Machine-learning estimates, not calculations

{"compound": "bixbyite In2O3", "space_group": "#206", "system": "As–O complex (As_In–O_i)", "method": "ML-DFT-HSE06", "remark": "shallow levels aren't counted", "transition level below conduction band (+2/0) [eV]": 0.96}
{"compound": "3C-SiC", "space_group": "F-43m", "system": "As on C's site next to Cl on C's site", "method": "surrogate DFT-HSE06", "binding energy (positive if they attract) (Fermi level at mid-gap) [eV]": -1.14}
{"compound": "hexagonal GaN", "system": "O–W complex (O_N–W_Ga)", "method": "estimated DFT-HSE06", "remark": "shallow levels aren't counted", "transition level above valence band (+1/0) [eV]": 2.96}
{"compound": "C", "space_group": "#227", "system": "Be–Cl complex (Be_C–Cl_C)", "method": "surrogate DFT-HSE06", "binding energy (positive if they attract) (between neutral defects) [eV]": 8.24}
{"compound": "ZrN", "space_group": "#225", "system": "vacancy-assisted diffusion of substitutional P on Zr sites, rock-salt", "method": "ML-estimated DFT-r2SCAN", "migration barrier [eV]": 4.13}
{"compound": "α-Al2O3", "system": "Nb–vacancy complex (Nb_Al–V_Al)", "method": "ML-predicted DFT-HSE06", "binding energy (positive if they attract) (Nb_Al(+2) + v_Al(-2) → Nb_Al–v_Al(0)) [eV]": 2.44}
{"compound": "wurtzite AlN", "system": "C–Sn complex (C_Al–Sn_Al)", "method": "surrogate DFT-HSE06", "remark": "shallow levels aren't counted", "transition level above valence band (+2/+1) [eV]": 3.36}
{"compound": "GaSb", "space_group": "#216", "system": "P_i migration, zinc-blende, -1 charge state", "method": "ML-estimated DFT-r2SCAN", "migration barrier [eV]": 0.78}
{"compound": "α-SnO", "system": "Si–Sr complex (Si_Sn–Sr_Sn)", "method": "surrogate DFT-HSE06", "binding energy (positive if they attract) (between neutral defects) [eV]": 0.22}
{"compound": "2H-MoS2", "space_group": "#194", "system": "W–N complex (W_Mo–N_i)", "method": "surrogate DFT-HSE06", "binding energy (positive if they attract) (W_Mo(0) + N_i(+1) → W_Mo–N_i(+1)) [eV]": 0.09}
{"compound": "monoclinic Ga2O3", "system": "Se–H complex (Se_O–H_i)", "method": "ML-estimated DFT-HSE06", "remark": "shallow levels aren't counted", "transition level above valence band (+5/+3) [eV]": 0.47}
{"compound": "MgO", "space_group": "#225", "system": "Li–F complex (Li_Mg–F_i)", "method": "surrogate DFT-HSE06", "binding energy (positive if they attract) (Li_Mg(-1) + F_i(-1) → Li_Mg–F_i(-2)) [eV]": -0.2}